{"compound": "C4H3KAs2O4", "space_group": "C2/c", "system": "(001) surface, from the bulk band edges", "method": "ML-r²SCAN+rVV10", "ionisation energy [eV]": 5.6}
{"compound": "SiO2(101)", "space_group": "P41212", "system": "from the bulk band edges", "method": "ML-r2SCAN", "ionisation energy [eV]": 9.0}
{"compound": "Ca2Mg3ZnAs4", "space_group": "P212121", "system": "(110) surface, from the bulk band edges", "method": "ML-HSE06", "ionisation energy [eV]": 4.1}
{"compound": "GdGa3O6 (gadolinium gallium oxide)", "space_group": "C2/c", "system": "(010) surface, from the bulk band edges", "method": "ML-r2SCAN", "ionisation energy [eV]": 7.2}
{"compound": "K3C2Cl9(10-13)", "space_group": "P63/mmc", "system": "from the bulk band edges", "method": "ML-r²SCAN+U+rVV10", "ionisation energy [eV]": 6.7}
{"compound": "ZrSn2O6 (zirconium tin oxide)", "space_group": "R-3m", "system": "(01-12) surface, from the bulk band edges", "method": "ML-r2SCAN", "ionisation energy [eV]": 7.5}
{"compound": "Zn3Sm4Ge3O15(10-14)", "space_group": "R32", "system": "from the bulk band edges", "method": "ML-r2SCAN", "remark": "4f levels left out", "ionisation energy [eV]": 6.3}
{"compound": "AgGeSbS2NF9", "space_group": "C2/m", "system": "(11-1) surface, from the bulk band edges", "method": "ML-HSE06", "ionisation energy [eV]": 8.5}
{"compound": "SiCrCu2O7(10-2)", "space_group": "P21", "system": "from the bulk band edges", "method": "ML-r²SCAN+U", "ionisation energy [eV]": 7.5}
{"compound": "HfSnO4 (hafnium tin oxide)", "space_group": "P-1", "system": "(-111) surface, from the bulk band edges", "method": "ML-r2SCAN", "ionisation energy [eV]": 7.6}
{"compound": "Sr3HfO5 (strontium hafnium oxide)", "space_group": "C2", "system": "(100) surface, from the bulk band edges", "method": "ML-HSE06", "ionisation energy [eV]": 4.4}
{"compound": "Ge5Sb2Te5(010)", "space_group": "Pm", "system": "from the bulk band edges", "method": "ML-r²SCAN+rVV10", "ionisation energy [eV]": 4.3}